Please note that all values here are machine-learned estimates of the indicated method's results, not actual calculations or measurements. Some random noise has been added.

Note that the estimated HSE06 pair binding energy (neutral charge states, negative if unbound) for Ca substituting for Ti immediately neighbouring Re occupying one Sr site in SrTiO3 (I4/mcm) is 3.7 eV.
As for the As_O substitutional defect and one Cr atom in an interstitial position on neighbouring sites in rhombohedral LaAlO3, the binding energy (neutral pair relative to its separate neutral parts, positive if bound) with estimated HSE06 comes out at 4.2 eV.
Property: defect-pair binding energy; system: the Au-on-Sn substitution with the Hf interstitial as its nearest neighbour in rutile SnO2 (remark: all defects neutral); estimated HSE06 value: about 5.0 eV.
In estimated HSE06, the pair binding strength (energy by which the neutral pair lies below its separate neutral constituents) associated with the Bi-on-Si substitution in the first coordination shell of substitutional C on the N site in Si3N4 is 4.5 eV.
Going by estimated HSE06, the pair dissociation energy (energy needed to split the neutral pair into isolated neutral defects) for the V_Se defect directly beside interstitial N in ZnSe (F-43m) should be 4.92 eV.
Next is a pair of adjacent defects in zircon, ZrSiO4 comprising the C-on-Si substitution and Li at an interstitial site, where estimated HSE06 puts the neutral binding energy (referenced to the two isolated neutral defects, positive if pairing is favoured) at 1.72 eV.
Property: pair binding strength (energy by which the neutral pair lies below its separate neutral constituents); system: an extra Ru atom between lattice sites directly beside Cl on the O sublattice in wurtzite ZnO; estimated HSE06 value: -0.5 eV.
